Predictions of a model fitted to DFT for real and hypothetical materials (not calculations):

At the ML-r²SCAN on a learned potential's paths level, strontium vacancy diffusion in Sr$_2$Ga$_2$O$_5$ (space group Pnma) (ion charge: 2, path: the easiest) shows a migration barrier of 1.77 eV.
According to ML-HSE06 on a learned potential's paths, bismuth vacancy diffusion in Bi$_2$Te$_4$O$_{11}$ (space group C2/c) (ion charge: 3, path: the easiest) has a migration barrier of 1.83 eV.
According to ML-r²SCAN on a learned potential's paths, gold vacancy diffusion in KNa$_2$AuO$_2$ (space group C2/c) (ion charge: 2, path: the easiest) has a migration barrier of 1.34 eV.
According to ML-r²SCAN on a learned potential's paths, francium diffusing interstitially in Fr$_2$GeS$_3$ (space group Cmc2$_1$) (ion charge: 1, path: the easiest) has a migration barrier of 0.11 eV.
At the ML-r²SCAN+U on a learned potential's paths level, O migration by the vacancy mechanism in Ba2TiO4 (space group I4/mmm) (charge: -2, path: the easiest) shows a migration barrier of 0.66 eV.
At the ML-r²SCAN on a learned potential's paths level, rhenium diffusing interstitially in AlRe$_2$ (space group C222) (path: the easiest) shows a migration barrier of 0.63 eV.
At the ML-r²SCAN on a learned potential's paths level, C migration by the interstitial mechanism in C9H18N4O6 (space group P1) (charge: 2, path: the easiest) shows a migration barrier of 0.67 eV.
According to ML-HSE06 on a learned potential's paths, Li interstitial migration in LiAlSe2 (space group No. 122) (ion charge: 1, path: the easiest) has a migration barrier of 0.37 eV.
According to ML-HSE06 on a learned potential's paths, Rh migration by the interstitial mechanism in CdRh2O4 (space group Fd-3m) (charge: 2, path: the easiest) has a migration barrier of 0.80 eV.
According to ML-HSE06 on a learned potential's paths, calcium vacancy diffusion in Ca$_3$Sc$_2$O$_5$Se (space group P4/mmm) (ion charge: 2, path: the easiest) has a migration barrier of 1.14 eV.
At the ML-r²SCAN+rVV10 on a learned potential's paths level, barium vacancy diffusion in BaBiInSe$_4$ (space group C2/m) (ion charge: 2, path: the easiest) shows a migration barrier of 1.20 eV.
At the ML-r²SCAN on a learned potential's paths level, zinc vacancy diffusion in Sr$_2$GaZn$_3$ (space group R3m) (path: the easiest) shows a migration barrier of 0.74 eV.
According to ML-r²SCAN on a learned potential's paths, sulfur vacancy diffusion in MgS (space group Fm$\bar{3}$m) (ion charge: -2, path: the easiest) has a migration barrier of 1.80 eV.
At the ML-HSE06 on a learned potential's paths level, Mg migration by the vacancy mechanism in MgV2O4 (space group I41/a) (charge: 2, path: the easiest) shows a migration barrier of 0.56 eV.
According to ML-r²SCAN on a learned potential's paths, nitrogen diffusing interstitially in Ba$_4$UN$_4$ (space group C2/m) (path: the easiest) has a migration barrier of 0.90 eV.
At the ML-HSE06 on a learned potential's paths level, chromium vacancy diffusion in KCoCrSe$_3$ (space group P2$_1$/m) (ion charge: 3, path: the easiest) shows a migration barrier of 1.39 eV.
At the ML-r²SCAN on a learned potential's paths level, Te migration by the vacancy mechanism in BaTeO2(SO4) (space group P212121) (charge: 2, path: the easiest) shows a migration barrier of 1.32 eV.
At the ML-r²SCAN on a learned potential's paths level, Sn migration by the vacancy mechanism in Gd2In3Sn3 (space group Pmmm) (path: the easiest) shows a migration barrier of 0.72 eV.
At the ML-r²SCAN on a learned potential's paths level, tin diffusing interstitially in Ti$_3$Sn$_{12}$Zn (space group C2/m) (path: the easiest) shows a migration barrier of 0.26 eV.
According to ML-r²SCAN on a learned potential's paths, Au migration by the vacancy mechanism in Ag2PAuSe2O2 (space group Cc) (charge: 2, path: the easiest) has a migration barrier of 0.41 eV.
According to ML-r²SCAN on a learned potential's paths, oxygen vacancy diffusion in GaPO$_4$ (space group Cc) (ion charge: -2, path: the easiest) has a migration barrier of 0.89 eV.
At the ML-r²SCAN on a learned potential's paths level, Mg migration by the interstitial mechanism in MgSiP2 (space group I-42d) (charge: 2, path: the easiest) shows a migration barrier of 0.31 eV.
At the ML-HSE06 on a learned potential's paths level, tellurium diffusing interstitially in MgTe$_7$Mo$_3$W$_9$Se$_{18}$ (space group I222) (ion charge: 3, path: the easiest) shows a migration barrier of 0.49 eV.
According to ML-r²SCAN on a learned potential's paths, Li migration by the vacancy mechanism in Li3LaAs2 (space group R-3m) (charge: 3, path: the easiest) has a migration barrier of 0.63 eV.